ML estimates for possibly hypothetical materials

We ran ML-r²SCAN+rVV10 on BaB2Se6 (001) [Cmce] with a Cu2ZnSiS4 (010) [Pmn21] overlayer and found that its shortest interatomic distance across the interface is 2.66 Å.
We ran ML-r²SCAN+rVV10 on Ag2O (110) [Pn-3m] with a Ca3PN (110) [Pm-3m] overlayer and found that its shortest interatomic distance across the interface is 2.11 Å.
When ZrS2 (100) [P42/nmc] with a ScF3 (110) [Pm-3m] overlayer is calculated with ML-r²SCAN+rVV10, the shortest interatomic distance across the interface is 2.18 Å.
We ran ML-r²SCAN+rVV10 on AgInTe2 (001) [I-42d] with a RbN3 (100) [I4/mcm] overlayer and found that its shortest interatomic distance across the interface is 2.32 Å.
We ran ML-r²SCAN+rVV10 on ZrO2 (100) [Pca21] with a CdCl2 (0001) [R-3m] overlayer and found that its shortest interatomic distance across the interface is 3.03 Å.
When P-1 HfZrO4(101) [baddeleyite (-101)] on I-4 Cu2ZnSnS4(001), fit 2 is calculated with ML-r²SCAN+rVV10, the shortest interatomic distance across the interface is 1.95 Å.
When Ge2Sb2Te5 (0001) [P-3m1] with a Ca (110) [Fm-3m] overlayer is calculated with ML-r²SCAN+rVV10, the shortest interatomic distance across the interface is 2.96 Å.
When PbSe (100) [Fm-3m] with an Ir3Si4 (100) [Pnma] overlayer is calculated with ML-r²SCAN+rVV10, the shortest interatomic distance across the interface is 2.37 Å.